Machine-learning estimates, not calculations

zircon-type TaBO4 (100) on scheelite CaWO4 (101); ML-estimated r²SCAN+rVV10; work per unit area to separate the interface into two free surfaces: 0.83 J/m²
monoclinic HfTe3 (001) on monoclinic Li3TaO4 (001); ML-estimated r²SCAN+rVV10 (remark: this method failed a lab check: work of separation); work per unit area to separate the interface into two free surfaces: 0.36 J/m²
tetragonal SrNb4O6 (001) on cubic InAs (110); ML-estimated r²SCAN+rVV10 (remark: this method failed a lab check: work of separation); work per unit area to separate the interface into two free surfaces: 0.89 J/m²
Pnma Pt2Ge3(001) on Pm-3m RbAu(110); ML-estimated r²SCAN+rVV10 (remark: this method failed a lab check: work of separation); work per unit area to separate the interface into two free surfaces: 1.09 J/m²
hexagonal BN (0001) on rhombohedral RbTmO2 (0001); ML-estimated r²SCAN+rVV10; work per unit area to separate the interface into two free surfaces: 0.21 J/m²
Ibam SiSe2(010) on I41/amd HfSiO4(110); ML-estimated r²SCAN+rVV10; work per unit area to separate the interface into two free surfaces: 0.24 J/m²
AlB2-type YSi2 (10-11) on hexagonal Si3N4 (10-10); ML-estimated r²SCAN+rVV10 (remark: this method failed a lab check: work of separation); work per unit area to separate the interface into two free surfaces: 2.17 J/m²
cubic HfW2 (100) on hexagonal Ru7B3 (0001); ML-estimated r²SCAN+rVV10; work per unit area to separate the interface into two free surfaces: 5.57 J/m²
P6/mmm SrPd5(10-10) on Pa-3 RuS2(100); ML-estimated r²SCAN+rVV10 (remark: this method failed a lab check: work of separation); work per unit area to separate the interface into two free surfaces: 2.03 J/m²
monoclinic Pt3Si (11-1) on cubic ScPt3 (110); ML-estimated r²SCAN+rVV10; work per unit area to separate the interface into two free surfaces: 3.8 J/m²
interface between Sc (0001) and N-terminated Ta2N (0001) (ε-Fe2N structure); ML-estimated r²SCAN+rVV10 (remark: this method has passed no lab check, and failed one on pairs that react); reversible work per unit area to separate the interface into two free surfaces: 4.46 J/m²
orthorhombic Ta5B6 (010) on cubic PbTiO3 (110); ML-estimated r²SCAN+rVV10 (remark: this method failed a lab check: work of separation); work per unit area to separate the interface into two free surfaces: 2.07 J/m²
P63/mmc TaS2(0001) on P42/mnm GeO2(100); ML-estimated r²SCAN+rVV10 (remark: this method failed a lab check: work of separation); work per unit area to separate the interface into two free surfaces: 0.27 J/m²
cubic LuPd (110) on β′-NbRu (101); ML-estimated r²SCAN+rVV10; work per unit area to separate the interface into two free surfaces: 3.28 J/m²
rhombohedral LaCuO3 (10-14) on cubic Cu3NbSe4 (110); ML-estimated r²SCAN+rVV10 (remark: this method failed a lab check: work of separation); work per unit area to separate the interface into two free surfaces: 0.93 J/m²
tetragonal WSi2 (101) on rhombohedral NaTmS2 (10-14); ML-estimated r²SCAN+rVV10 (remark: this method failed a lab check: work of separation); work per unit area to separate the interface into two free surfaces: 0.95 J/m²
cubic ErSb (100) on β-W (110); ML-estimated r²SCAN+rVV10; work per unit area to separate the interface into two free surfaces: 2.66 J/m²
cubic LaSn3 (111) on hexagonal Tc (0001); ML-estimated r²SCAN+rVV10; work per unit area to separate the interface into two free surfaces: 2.87 J/m²
tetragonal FePt (101) on orthorhombic IrSi (011); ML-estimated r²SCAN+rVV10; work per unit area to separate the interface into two free surfaces: 3.08 J/m²
tetragonal MnPd (001) on tetragonal Sn (100); ML-estimated r²SCAN+rVV10; work per unit area to separate the interface into two free surfaces: 2.7 J/m²
tetragonal MoSi2 (110) on cubic CoAl (110); ML-estimated r²SCAN+rVV10; work per unit area to separate the interface into two free surfaces: 4.22 J/m²
Pnma Fe3C(110) on Cmcm HfTe5(010); ML-estimated r²SCAN+rVV10; work per unit area to separate the interface into two free surfaces: 1.1 J/m²
orthorhombic Pd2B (010) on cubic CdSe (110); ML-estimated r²SCAN+rVV10 (remark: this method failed a lab check: work of separation); work per unit area to separate the interface into two free surfaces: 1.1 J/m²
cubic Pd3Sn (110) on tetragonal Rb2HgO2 (001); ML-estimated r²SCAN+rVV10 (remark: this method failed a lab check: work of separation); work per unit area to separate the interface into two free surfaces: 0.49 J/m²